Machine-learning estimates, not calculations

crystal, theory, remark, result
I4/mcm Mo5Ge3(110) on Pbcn AlTaO4(010), ML-r2SCAN+rVV10, this method failed a lab check: work of separation, work per unit area to separate the interface into two free surfaces 1.49 J/m2
cubic CoAl(110) with an A15 W(110) overlayer, ML-r2SCAN+rVV10, -, work per unit area to separate the interface into two free surfaces 4.57 J/m2
spinel ZnRh2O4(110) with a 4H-CdBr2(0001) overlayer, ML-r2SCAN+rVV10, -, work per unit area to separate the interface into two free surfaces 0.87 J/m2
Pnnm PtGe2(010) on P4/nmm LaOF(100), ML-r2SCAN+rVV10, this method failed a lab check: work of separation, work per unit area to separate the interface into two free surfaces 1.18 J/m2
orthorhombic BaCl2(100) with a cubic PbSe(100) overlayer, ML-r2SCAN+rVV10, -, work per unit area to separate the interface into two free surfaces 0.28 J/m2
rhombohedral UO2F2(0001) with a tetragonal WSi2(101) overlayer, ML-r2SCAN+rVV10, this method failed a lab check: work of separation, work per unit area to separate the interface into two free surfaces 0.74 J/m2
Cd(0001) on a X2 oxyorthosilicate-structured Y2SiO5(001) substrate, ML-r2SCAN+rVV10, this method failed a lab check: a work of adhesion's change between two substrates, reversible work per unit area to separate the interface into two free surfaces 0.63 J/m2
R-3m NaScO2(0001) on P-1 CaGe2O5(10-1), ML-r2SCAN+rVV10, -, work per unit area to separate the interface into two free surfaces 0.71 J/m2
cubic RbMnF3(100) with a cubic PbSe(100) overlayer, ML-r2SCAN+rVV10, -, work per unit area to separate the interface into two free surfaces 0.75 J/m2
Pm-3n Cr3Si(100) on P4/nmm InBi(001), ML-r2SCAN+rVV10, -, work per unit area to separate the interface into two free surfaces 1.89 J/m2
La(001) on a B-type pentoxide-structured Nb2O5(100) substrate, ML-r2SCAN+rVV10, this method failed a lab check: a work of adhesion's change between two substrates, reversible work per unit area to separate the interface into two free surfaces 2.56 J/m2
cubic Pd13Te3(111) with a hexagonal MgB2(10-11) overlayer, ML-r2SCAN+rVV10, -, work per unit area to separate the interface into two free surfaces 3.1 J/m2
rock-salt NbN(100) with a cubic SrMg(110) overlayer, ML-r2SCAN+rVV10, -, work per unit area to separate the interface into two free surfaces 1.51 J/m2
hexagonal Ru(0001) with a hexagonal ScB2(10-11) overlayer, ML-r2SCAN+rVV10, -, work per unit area to separate the interface into two free surfaces 4.08 J/m2
Ir(111) on YSi(111) (CrB structure), ML-r2SCAN+rVV10, "this method has passed no lab check, and failed one on pairs that react", reversible work per unit area to separate the interface into two free surfaces 3.98 J/m2
P-6m2 WC(10-10) on P63/mmc Be(10-11), ML-r2SCAN+rVV10, -, work per unit area to separate the interface into two free surfaces 4.8 J/m2
trigonal SiO2(10-10) with a MgCu2-type NdPt2(111) overlayer, ML-r2SCAN+rVV10, this method failed a lab check: work of separation, work per unit area to separate the interface into two free surfaces 3.42 J/m2
triclinic Mg2V2O7(001) with a monoclinic BiO2(111) overlayer, ML-r2SCAN+rVV10, -, work per unit area to separate the interface into two free surfaces 1.21 J/m2
cubic Ca(110) with a TaN(10-10) (P-6m2) overlayer, ML-r2SCAN+rVV10, -, work per unit area to separate the interface into two free surfaces 1.74 J/m2
Fm-3m ScS(100) on R-3m Y2C(0001), ML-r2SCAN+rVV10, -, work per unit area to separate the interface into two free surfaces 1.37 J/m2
A15 Nb3Te(100) with a tetragonal HfSiS(001) overlayer, ML-r2SCAN+rVV10, -, work per unit area to separate the interface into two free surfaces 1.58 J/m2
P63/mmc Ru(10-11) on P-3m1 BaMg2P2(0001), ML-r2SCAN+rVV10, this method failed a lab check: work of separation, work per unit area to separate the interface into two free surfaces 2.35 J/m2
hexagonal MoP(10-11) with a tetragonal Sn(110) overlayer, ML-r2SCAN+rVV10, -, work per unit area to separate the interface into two free surfaces 2.65 J/m2
monoclinic Pt3Si(10-1) with a fluorite-type PtIn2(110) overlayer, ML-r2SCAN+rVV10, -, work per unit area to separate the interface into two free surfaces 2.57 J/m2